Learned estimates of DFT results:

Ag2BeGeSe4 [I-4] | ML-HSE06 hybrid DFT | predicted Eg 1.8 eV
V2AlN [P63/mmc] | ML-HSE06 hybrid DFT | predicted Eg 0.0 eV
HgBiOsO6 [P312] | ML-HSE06 hybrid DFT | predicted Eg 0.3 eV
Ca2ZrO4 [Cmce] | ML-HSE06 hybrid DFT | predicted Eg 5.1 eV